Rough figures, taken from calculations and perturbed at random.

Next is Fm-3m MgO(100) on Pnma SrCaSi(100), where approximate r²SCAN+rVV10 with HSE06 band edges puts the valence offset (film less substrate) at about -4.41 eV.
Note that the approximate HSE06 segregation energy (from the interior of Si0.5Ge0.5) for In in place of Ge or Si at the interface of Si0.5Ge0.5 on Ge(001) (1.55×10¹⁴ per cm²) (remark: the alloy is an ordered stand-in) is -0.15 eV.
In approximate HSE06, the shift of the band offsets (GaAs less Ge) associated with Si in place of Ge at the interface of GaAs on Ge(001) (1.55×10¹⁴ per cm²) is about -0.03 eV.
System: vacancy-assisted diffusion of substitutional S on O sites in θ-aluminum(III) oxide (q = +2); functional: approximate r²SCAN; upper bound on the migration barrier (in all three dimensions): 4.0 eV.
The approximate HSE06 energy relative to the main interface site (in place of As, in the interior of GaAs) for bismuth occupying the arsenic site at the boundary between the Al₀.₂₅Ga₀.₇₅As layer and the underlying GaAs(001) (areal density 1.56 × 10¹⁴ cm⁻²) is about 0.0 eV.
The approximate r²SCAN value of the lowest energy found relative to the nearest pair (charge -2, 4.54 Å apart) for an In–Sc defect pair (In_Hf–Sc_Hf) in monoclinic hafnium(IV) oxide (P2₁/c, #14) is about -0.06 eV.
The metastable transition level below conduction band (0/-1) for a Ca–Ge defect pair (Ca_Al–Ge_Al) in aluminium nitride (AlN), according to approximate HSE06, is about 0.21 eV.
The binding energy (positive if they attract) (Ca_Ga(-1) + H_i(+1) → Ca_Ga–H_i(0)) that approximate PBE0 assigns to a Ca–H defect pair (Ca_Ga–Hᵢ) in monoclinic gallium sesquioxide is 1.16 eV.
For a system consisting of the selenium dopant replacing silicon at film site 10, next to 5 Ti and 4 Si atoms, in sample 24 of an amorphous Ti₀.₅₀Si₀.₅₀ contact to silicon, the approximate HSE06 + SOC shift of the electron barrier is about -0.10 eV.
Note on NbW on top of a-ZrO₂ (remark: a learned potential made the glass): unrelaxed work of separation with approximate r²SCAN is about 3.51 J/m².
The approximate r²SCAN functional places the upper bound on the migration barrier (in all three dimensions) for Ga migration by the interstitial mechanism in SiC (P63mc, 4H, charge +1) at about 2.92 eV.
Modelling N on O's site next to a vacancy of O in hexagonal La2O3 (P-3m1) (remark: N_O–v_O(+7) has rearranged away from the named sites; N_O–v_O(+7) may not be converged; N_O–v_O(+6) has rearranged away from the named sites; N_O–v_O(+6) may not be converged; a level of N_O–v_O may be missing) with approximate HSE06, one finds that the transition level above valence band (+7/+6) is about 0.8 eV.
The approximate r²SCAN data give the valence band offset (Al0.25Ga0.75As less GaAs) for the Al₀.₂₅Ga₀.₇₅As/GaAs(001) interface as about -0.23 eV.
Result for Sn on Zn's site next to a vacancy of O in wurtzite ZnO (P63mc), approximate HSE06 level, binding energy (positive if they attract) (between neutral defects): 0.62 eV.
